Estimated by a model fitted to DFT

* Hf0.5Zr0.5O2 in hafnia's polar orthorhombic form, with Hf and Zr in alternate (001) planes, complex of the Y_Hf substitutional defect and the Cd_Zr substitutional defect at nearest-neighbour separation: ML-HSE06 (remark: shallow levels aren't counted) ε(0/-1) referenced to the valence band edge 0.88 eV
* 4H-SiC, interstitial Be beside N substituting for C: surrogate HSE06 pair binding energy at total charge +3 -1.11 eV
* α-quartz SiO2, complex of the O monovacancy and Cu at an interstitial site at nearest-neighbour separation: estimated HSE06 E_B (neutral) 1.78 eV
* polar orthorhombic HfO2, mobile interstitial Co with charge +1: estimated r2SCAN hopping barrier for long-range diffusion 2.19 eV
* zinc-blende GaAs (space group F-43m), one Mg atom in place of a host Ga atom adjacent to an extra F atom between lattice sites: ML-predicted HSE06 binding energy of the complex formed via Mg_Ga(-1) + F_i(-1) → Mg_Ga–F_i(-2) 0.01 eV
* zinc-blende InP, germanium substituting for indium next to a H_i interstitial: ML-estimated HSE06 binding energy associated with Ge_In(+1) + H_i(+1) → Ge_In–H_i(+2) -0.19 eV
* m-ZrO2, first-neighbour pair formed by the Sr_Zr substitutional defect and a single Cl interstitial: estimated HSE06 binding energy (positive if they attract) (Fermi level at the host's own trapped hole's level) 0.6 eV
* aluminium nitride (space group P6_3mc), vanadium diffusing interstitially, wurtzite, 3+ charge state: ML-r2SCAN meta-GGA migration barrier 2.16 eV
* 3C-GaP, complex of one Cd atom in place of a host Ga atom and the Ca_Ga substitutional defect at nearest-neighbour separation: ML-estimated HSE06 (remark: shallow levels aren't counted) 0/-1 thermodynamic level below the CBM 2.13 eV
* h-BN (space group P63/mmc), complex of zirconium replacing a boron atom and an extra, interstitial hydrogen atom: surrogate HSE06 (remark: shallow levels aren't counted) charge transition level (+2/0) below the conduction band minimum 3.9 eV
* theta-Al2O3, complex of a C atom occupying an Al site and Si substituting for Al: ML-HSE06 (remark: shallow levels aren't counted) thermodynamic -2/-3 level above the valence band 6.34 eV
* β-Ga2O3, V_Ga defect paired with Mo occupying one Ga site at nearest-neighbour distance: estimated HSE06 energy released by the reaction Mo_Ga(+1) + v_Ga(-3) → Mo_Ga–v_Ga(-2) 1.54 eV